{"formula": "CoB2W9N6", "sg": "Imm2", "xc": "ML-r²SCAN", "shear modulus [GPa]": 224}
{"formula": "Co4 Gd1 P5", "sg": "I4/m", "xc": "ML-HSE", "estimated band gap [eV]": 0.00}
{"formula": "non-crystalline Ge49Lu14Se37", "xc": "ML-r²SCAN+rVV10", "remark": "a learned potential made the glass", "density [g/cm³]": 5.87}
{"formula": "Si4 Zr1(1 2 1) slab", "sg": "I4/m", "xc": "ML-r²SCAN", "work function [eV]": 4.41}
{"formula": "IrOs–a-SiO2 interface", "xc": "ML-r²SCAN", "remark": "a learned potential made the glass", "unrelaxed work of separation [J/m²]": 0.70}
{"formula": "Rb3NbO4", "sg": "C2/m", "xc": "ML-HSE", "estimated band gap [eV]": 5.21}
{"formula": "In3 Te4", "sg": "R-3m", "xc": "ML-GGA-PBEsol", "phonon-limited resistivity at 300 K [μΩ cm]": 56}
{"formula": "K2 Na2 P2 Zn1(10-14) slab", "sg": "R-3m", "xc": "ML-r²SCAN", "surface energy [J/m2]": 0.30}
{"formula": "Ni1 O4 Te1(0 0 1) slab", "sg": "P21/c", "xc": "ML-r²SCAN", "surface energy [J/m2]": 1.27}
{"formula": "Os(0001)–single-layer PdSe2 interface", "xc": "ML-r²SCAN+rVV10", "unrelaxed work of separation [J/m²]": 3.63}
{"formula": "R-3c PrAlO3(01-12) on Pnma MoO3(100)", "xc": "ML-r²SCAN+rVV10 with HSE06 band edges", "remark": "4f levels left out", "valence offset (film less substrate) [eV]": 2.03}
{"formula": "Au3 Ba10 Cu2 Pd5", "sg": "I-4m2", "xc": "ML-r²SCAN", "phonon-limited resistivity at 300 K [μΩ cm]": 56}